crystal  space group  system  theory  result
Na2ZrMoS6 (sodium zirconium molybdenum sulfide)  R-3  for T = 300 K  ML-r²SCAN  lattice heat conductivity 1.39 W/(m·K)
Na4Sc3NpS8 (sodium scandium neptunium sulfide)  R-3m  -  ML-r²SCAN  density of states effective mass of holes 3.67 mₑ
C4H14CdF4O2  P21/c  -  ML-r2SCAN+rVV10  splitting of the top two valence bands 0.000 eV
FH14NSi15Th4  Pc  -  ML-r2SCAN+rVV10  energy separation to the next conduction band 0.07 eV
Cs4PtS (cesium platinum sulfide)  P4/mmm  -  ML-r2SCAN shifted to the HSE06 gap  long-wavelength refractive index 2.03
K2Mo2NiO6 (potassium molybdenum nickel oxide)  P2_1  -  ML-r2SCAN+U  saturation magnetisation μ_0M_s 0.001 T
Al12BaLaNi8Sr  Pmc2_1  -  ML-r²SCAN  R at λ = 650 nm 53.2 %
TlAlF4 (thallium aluminum fluoride)  I4/mcm  for T = 300 K  ML-r²SCAN  median mean free path of heat-carrying phonons 1.69 nm
intermetallic Co5TaBi2  P-4m2  -  ML-r²SCAN  bandwidth of the spin-wave dispersion 602 meV
CuPS10Ta2  C2/c  -  ML-r2SCAN+rVV10 shifted to the HSE06 gap  direct absorption edge (α = 1 μm⁻¹) 2.31 eV
AgBa2Ca3Mg2Sb5  Cmc2_1  -  ML-r2SCAN+rVV10 and r2SCAN  polaronic binding energy of a hole 13.6 meV
intermetallic Eu2Co17Mo6Au2  P4/nmm  -  ML-r²SCAN  Debye temperature from the first moment of the phonon density of states 335 K
Co2MnNP  P4/mmm  -  ML-r²SCAN  Im ε_inter at ħω = 0.5 eV 39.4
F2H6OSSe2Sn  P-1  -  ML-r2SCAN+rVV10  universal anisotropic index 1.98
intermetallic V6PdIn2  P-62m  -  ML-r²SCAN  cohesive energy (E_coh) 4.17 eV per atom
HfN3P3Sc5  P-4  -  ML-r²SCAN  predicted band-gap energy (incl. SOC) 0.01 eV
LiAgIn2Te4 (lithium silver indium telluride)  R-3  -  ML-r2SCAN+rVV10  vibrational Helmholtz free energy at 298 K -57 meV per atom
NaK2InCl6  P21/c  -  ML-r2SCAN+rVV10 shifted to the HSE06 gap  optical anisotropy Δn (589 nm) 0.0029
intermetallic Mn2Ni9Al  P4/mmm  -  ML-r²SCAN  Im ε_inter at ħω = 0.5 eV 47
Ni2In2Al2O (nickel indium aluminum oxide)  I4/mmm  -  ML-r²SCAN  ν 0.311
CN4Y5  I4mm  -  ML-r²SCAN  Im ε_inter at ħω = 0.75 eV 8.6
SrAu2O4  I41/a  -  ML-r²SCAN  non-SOC r2SCAN band gap 1.94 eV
Al4Co6Ga3Sc6Sn4  P4/mmm  -  ML-r²SCAN  volume-specific absorption cross-section σ_abs/V of a small sphere in H₂O (700–1350 nm) 4.86 μm²/μm³
intermetallic La3Co4Ga2  C2/m  -  ML-r²SCAN  real part of the dielectric function at 633 nm -1.8